Surrogate-model predictions

crystal & space group & case & functional & remark & result \\
\hline
wurtzite gallium nitride & P6₃mc & pair made of the Ga self-interstitial and Mn at an interstitial site (Gaᵢ–Mnᵢ) & ML-DFT-HSE06 & shallow levels aren't counted & transition level above valence band (+2/+1) 2.03 eV \\
theta-alumina & - & pair made of Fe at an interstitial site and vanadium at an interstitial site & ML-DFT-HSE06 & shallow levels aren't counted & transition level above valence band (+2/+1) 3.67 eV \\
silicon-I & - & pair made of substitutional Ag and a vacancy (AgSi–VSi) & ML-estimated DFT-HSE06 & shallow levels aren't counted & transition level above valence band (+1/0) 0.14 eV \\
monoclinic zirconia & P2₁/c & pair made of a Ca substitutional on Zr and a Li substitutional on Zr (CaZr–LiZr) & ML-estimated DFT-HSE06 & shallow levels aren't counted & transition level above valence band (-3/-5) 2.41 eV \\
4H-SiC & P63mc & O on C's site next to S on Si's site & surrogate DFT-HSE06 & shallow levels aren't counted & transition level above valence band (+2/+1) 2.06 eV \\
InGaZnO4 & P2/m & N on O's site next to S on O's site, an ordered alloy & surrogate DFT-HSE06 & shallow levels aren't counted & transition level above valence band (+1/0) 1.95 eV \\
monoclinic HfO2 & P21/c & Mo on Hf's site next to Sn on Hf's site & ML-predicted DFT-HSE06 & shallow levels aren't counted & transition level above valence band (+2/+1) 2.65 eV \\
sphalerite-type cadmium telluride & - & pair made of an O substitutional on Te and a Sb substitutional on Cd (OTe–SbCd) & estimated DFT-HSE06 & shallow levels aren't counted & transition level above valence band (+1/-1) 1.51 eV \\
hexagonal lanthanum oxide & P3̄m1 & pair made of an As substitutional on La and a Zr substitutional on La (AsLa–ZrLa) & ML-predicted DFT-HSE06 & shallow levels aren't counted & transition level above valence band (+3/+1) 2.54 eV \\
carbon & Fd3̄m & pair made of substitutional S and F at an interstitial site (S(C)–Fᵢ) & ML-predicted DFT-HSE06 & shallow levels aren't counted & transition level above valence band (+1/0) 3.38 eV \\
zinc-blende aluminum arsenide & - & pair made of a Ti substitutional on Al and N at an interstitial site (Ti(Al)–Nᵢ) & surrogate DFT-HSE06 & shallow levels aren't counted & transition level above valence band (0/-1) 1.66 eV \\
wurtzite beryllium oxide & P6₃mc & pair made of a C substitutional on O and a Te substitutional on O (CO–TeO) & ML-predicted DFT-HSE06 & shallow levels aren't counted & transition level above valence band (+1/0) 3.22 eV \\
bixbyite yttrium oxide & - & pair made of a Ga substitutional on Y and an In substitutional on Y (GaY–InY) & estimated DFT-HSE06 & shallow levels aren't counted & transition level above valence band (+1/0) 0.76 eV \\
β-silicon nitride & - & pair made of a Ti substitutional on Si and vanadium at an interstitial site & ML-DFT-HSE06 & shallow levels aren't counted & transition level above valence band (+1/0) 2.93 eV \\
ordered Hf₀.₅Zr₀.₅O₂ & Pc & pair made of a P substitutional on Zr and a Si substitutional on O (PZr–SiO), an ordered alloy & ML-predicted DFT-HSE06 & shallow levels aren't counted & transition level above valence band (-3/-5) 5.35 eV \\
bixbyite indium oxide & Ia3̄ & pair made of an As substitutional on In and a S substitutional on O (AsIn–SO) & ML-DFT-HSE06 & shallow levels aren't counted & transition level above valence band (+6/+4) 0.4 eV \\